# Estimates from a network trained on simulations for known or invented materials (not calculations)

## KTaO₃/LaₓBi₁₋ₓGaO₃ (x = 0.5) heterojunction grown on LSAT(001)
an ML model of a dielectric-dependent hybrid with spin–orbit coupling results
remark: this method failed a lab check
conduction band discontinuity ΔE_c (positive if higher in La₀.₅Bi₀.₅GaO₃): 1.2 eV

## KNbO₃/KTaₓNb₁₋ₓO₃ (x = 0.5) heterojunction grown on LaScO₃(001)
an ML model of a dielectric-dependent hybrid with spin–orbit coupling results
remark: this method failed a lab check
conduction band discontinuity ΔE_c (positive if higher in KTa₀.₅Nb₀.₅O₃): 0.3 eV

## BaₓSr₁₋ₓZrO₃ (x = 0.5)/BaₓSr₁₋ₓHfO₃ (x = 0.5) heterojunction grown on PrScO₃(001)
an ML model of a dielectric-dependent hybrid with spin–orbit coupling results
remark: this method failed a lab check
conduction band discontinuity ΔE_c (positive if higher in Ba₀.₅Sr₀.₅HfO₃): 0.4 eV

## KSbO₃/BaₓSr₁₋ₓGeO₃ (x = 0.5) heterojunction grown on BaSn₀.₅Ti₀.₅O₃(001)
an ML model of a dielectric-dependent hybrid with spin–orbit coupling results
remark: this method failed a lab check
conduction band discontinuity ΔE_c (positive if higher in Ba₀.₅Sr₀.₅GeO₃): 0.5 eV

## β-(AlₓGa₁₋ₓ)₂O₃ (x = 0.375)/β-AlₓIn₁₋ₓGaO₃ (x = 0.5) heterojunction grown on β-Al₀.₂₅Ga₁.₇₅O₃(2̄01)
an ML model of a dielectric-dependent hybrid with spin–orbit coupling results
remark: this method failed a lab check
conduction band discontinuity ΔE_c (positive if higher in β-Al₀.₅In₀.₅GaO₃): -0.5 eV

## β-(InₓGa₁₋ₓ)₂O₃ (x = 0.25)/β-(InₓGa₁₋ₓ)₂O₃ (x = 0.125) heterojunction grown on β-AlIn₀.₂₅Ga₀.₇₅O₃(010)
an ML model of a dielectric-dependent hybrid with spin–orbit coupling results
remark: this method failed a lab check
conduction band discontinuity ΔE_c (positive if higher in β-In₀.₂₅Ga₁.₇₅O₃): 0.3 eV

## BiAl0.75Sc0.25O3/Ba0.5Sr0.5Zr0.25Ti0.75O3 on GdScO3(001)
an ML model of a dielectric-dependent hybrid with spin–orbit coupling results
remark: this method failed a lab check
conduction band discontinuity ΔE_c (positive if higher in Ba₀.₅Sr₀.₅Zr₀.₂₅Ti₀.₇₅O₃): -0.2 eV

## β-Al₀.₂₅In₀.₂₅Ga₁.₅O₃/β-(AlₓGa₁₋ₓ)₂O₃ (x = 0.375) heterojunction grown on β-AlIn₀.₂₅Ga₀.₇₅O₃(001)
an ML model of a dielectric-dependent hybrid with spin–orbit coupling results
remark: this method failed a lab check
conduction band discontinuity ΔE_c (positive if higher in β-Al₀.₇₅Ga₁.₂₅O₃): 0.7 eV

## SrTiO₃/KₓNa₁₋ₓNbO₃ (x = 0.5) heterojunction grown on SrSnO₃(001)
an ML model of a dielectric-dependent hybrid with spin–orbit coupling results
remark: this method failed a lab check
conduction band discontinuity ΔE_c (positive if higher in K₀.₅Na₀.₅NbO₃): -0.5 eV

## β-Al₀.₇₅In₀.₅Ga₀.₇₅O₃/β-AlₓIn₁₋ₓGaO₃ (x = 0.75) heterojunction grown on β-Al₀.₂₅Ga₁.₇₅O₃(001)
an ML model of a dielectric-dependent hybrid with spin–orbit coupling results
remark: this method failed a lab check
conduction band discontinuity ΔE_c (positive if higher in β-Al₀.₇₅In₀.₂₅GaO₃): 0.4 eV

## β-(AlₓGa₁₋ₓ)₂O₃ (x = 0.375)/β-Al₀.₂₅In₀.₂₅Ga₁.₅O₃ heterojunction grown on β-Al₁.₂₅Ga₀.₇₅O₃(001)
an ML model of a dielectric-dependent hybrid with spin–orbit coupling results
remark: this method failed a lab check
conduction band discontinuity ΔE_c (positive if higher in β-Al₀.₂₅In₀.₂₅Ga₁.₅O₃): -0.8 eV

## K0.5Na0.5Ta0.75Nb0.25O3/CaZr0.5Sn0.5O3 on BiAl0.5Y0.5O3(001)
an ML model of a dielectric-dependent hybrid with spin–orbit coupling results
remark: this method failed a lab check
conduction band discontinuity ΔE_c (positive if higher in CaZr₀.₅Sn₀.₅O₃): 2.7 eV

## β-(InₓGa₁₋ₓ)₂O₃ (x = 0.125)/β-Al₀.₂₅In₀.₅Ga₁.₂₅O₃ heterojunction grown on β-Al₀.₂₅In₀.₂₅Ga₁.₅O₃(2̄01)
an ML model of a dielectric-dependent hybrid with spin–orbit coupling results
remark: this method failed a lab check
conduction band discontinuity ΔE_c (positive if higher in β-Al₀.₂₅In₀.₅Ga₁.₂₅O₃): 0.1 eV

## KTaO₃/LaₓY₁₋ₓScO₃ (x = 0.5) heterojunction grown on SrHf₀.₂₅Ti₀.₇₅O₃(001)
an ML model of a dielectric-dependent hybrid with spin–orbit coupling results
remark: this method failed a lab check
conduction band discontinuity ΔE_c (positive if higher in La₀.₅Y₀.₅ScO₃): 2.7 eV

## β-Al0.75Ga1.25O3/β-Al0.5In0.5GaO3 on β-Al0.75In0.25GaO3(010)
an ML model of a dielectric-dependent hybrid with spin–orbit coupling results
remark: this method failed a lab check
conduction band discontinuity ΔE_c (positive if higher in β-Al₀.₅In₀.₅GaO₃): -0.9 eV

## β-Al₁.₅In₀.₂₅Ga₀.₂₅O₃/β-(AlₓGa₁₋ₓ)₂O₃ (x = 0.625) heterojunction grown on β-Al₀.₂₅Ga₁.₇₅O₃(2̄01)
an ML model of a dielectric-dependent hybrid with spin–orbit coupling results
remark: this method failed a lab check
conduction band discontinuity ΔE_c (positive if higher in β-Al₁.₂₅Ga₀.₇₅O₃): 0.0 eV

## Y0.5Bi0.5ScO3/YInO3 on SrZr0.75Sn0.25O3(001)
an ML model of a dielectric-dependent hybrid with spin–orbit coupling results
remark: this method failed a lab check
conduction band discontinuity ΔE_c (positive if higher in YInO₃): 0.0 eV

## NaNbO3/BaHf0.75Sn0.25O3 on SrTiO3(001)
an ML model of a dielectric-dependent hybrid with spin–orbit coupling results
remark: this method failed a lab check
conduction band discontinuity ΔE_c (positive if higher in BaHf₀.₇₅Sn₀.₂₅O₃): 2.7 eV

## LaAl0.75In0.25O3/Ba0.5Sr0.5TiO3 on SrSn0.25Ti0.75O3(001)
an ML model of a dielectric-dependent hybrid with spin–orbit coupling results
remark: this method failed a lab check
conduction band discontinuity ΔE_c (positive if higher in Ba₀.₅Sr₀.₅TiO₃): -2.7 eV

## KTaₓSb₁₋ₓO₃ (x = 0.75)/NaSbO₃ heterojunction grown on AgTaO₃(001)
an ML model of a dielectric-dependent hybrid with spin–orbit coupling results
remark: this method failed a lab check
conduction band discontinuity ΔE_c (positive if higher in NaSbO₃): -1.4 eV

## Sr0.5Pb0.5HfO3/LaInO3 on BaHf0.75Ge0.25O3(001)
an ML model of a dielectric-dependent hybrid with spin–orbit coupling results
remark: this method failed a lab check
conduction band discontinuity ΔE_c (positive if higher in LaInO₃): 0.0 eV

## NaTaₓNb₁₋ₓO₃ (x = 0.5)/BaTiO₃ heterojunction grown on SrZrO₃(001)
an ML model of a dielectric-dependent hybrid with spin–orbit coupling results
remark: this method failed a lab check
conduction band discontinuity ΔE_c (positive if higher in BaTiO₃): -0.1 eV

## Sr₀.₅Ca₀.₅Hf₀.₅Sn₀.₅O₃/PbZrₓSn₁₋ₓO₃ (x = 0.5) heterojunction grown on LaGa₀.₂₅Sc₀.₇₅O₃(001)
an ML model of a dielectric-dependent hybrid with spin–orbit coupling results
remark: this method failed a lab check
conduction band discontinuity ΔE_c (positive if higher in PbZr₀.₅Sn₀.₅O₃): -2.1 eV

## AgSbO₃/SrₓPb₁₋ₓTiO₃ (x = 0.5) heterojunction grown on SrTiO₃(001)
an ML model of a dielectric-dependent hybrid with spin–orbit coupling results
remark: this method failed a lab check
conduction band discontinuity ΔE_c (positive if higher in Sr₀.₅Pb₀.₅TiO₃): 2.1 eV

## β-Al1.25In0.25Ga0.5O3/β-Al0.5In0.25Ga1.25O3 on β-In0.5Ga1.5O3(001)
an ML model of a dielectric-dependent hybrid with spin–orbit coupling results
remark: this method failed a lab check
conduction band discontinuity ΔE_c (positive if higher in β-Al₀.₅In₀.₂₅Ga₁.₂₅O₃): -0.4 eV

## LaₓY₁₋ₓScO₃ (x = 0.5)/La₀.₅Bi₀.₅Sc₀.₅In₀.₅O₃ heterojunction grown on KTaO₃(001)
an ML model of a dielectric-dependent hybrid with spin–orbit coupling results
remark: this method failed a lab check
conduction band discontinuity ΔE_c (positive if higher in La₀.₅Bi₀.₅Sc₀.₅In₀.₅O₃): -1.4 eV

## BaₓPb₁₋ₓTiO₃ (x = 0.5)/KNbO₃ heterojunction grown on Ba₀.₅Sr₀.₅Sn₀.₂₅Ge₀.₇₅O₃(001)
an ML model of a dielectric-dependent hybrid with spin–orbit coupling results
remark: this method failed a lab check
conduction band discontinuity ΔE_c (positive if higher in KNbO₃): -0.5 eV

## BiScO₃/BaSnₓGe₁₋ₓO₃ (x = 0.25) heterojunction grown on SrZr₀.₅Sn₀.₅O₃(001)
an ML model of a dielectric-dependent hybrid with spin–orbit coupling results
remark: this method failed a lab check
conduction band discontinuity ΔE_c (positive if higher in BaSn₀.₂₅Ge₀.₇₅O₃): -2.5 eV

## Sr₀.₅Pb₀.₅Sn₀.₇₅Ti₀.₂₅O₃/Sr₀.₅Pb₀.₅Hf₀.₅Ge₀.₅O₃ heterojunction grown on GdScO₃(001)
an ML model of a dielectric-dependent hybrid with spin–orbit coupling results
remark: this method failed a lab check
conduction band discontinuity ΔE_c (positive if higher in Sr₀.₅Pb₀.₅Hf₀.₅Ge₀.₅O₃): 0.4 eV

## PbZrₓGe₁₋ₓO₃ (x = 0.75)/LaₓY₁₋ₓLuO₃ (x = 0.5) heterojunction grown on La₀.₅Bi₀.₅In₀.₅Y₀.₅O₃(001)
an ML model of a dielectric-dependent hybrid with spin–orbit coupling results
remark: this method failed a lab check
conduction band discontinuity ΔE_c (positive if higher in La₀.₅Y₀.₅LuO₃): 3.0 eV

## BaₓPb₁₋ₓSnO₃ (x = 0.5)/BiAlO₃ heterojunction grown on KTaO₃(001)
an ML model of a dielectric-dependent hybrid with spin–orbit coupling results
remark: this method failed a lab check
conduction band discontinuity ΔE_c (positive if higher in BiAlO₃): -0.1 eV

## β-Al₀.₂₅In₀.₂₅Ga₁.₅O₃/β-(AlₓGa₁₋ₓ)₂O₃ (x = 0.375) heterojunction grown on β-Al₀.₂₅Ga₁.₇₅O₃(010)
an ML model of a dielectric-dependent hybrid with spin–orbit coupling results
remark: this method failed a lab check
conduction band discontinuity ΔE_c (positive if higher in β-Al₀.₇₅Ga₁.₂₅O₃): 0.8 eV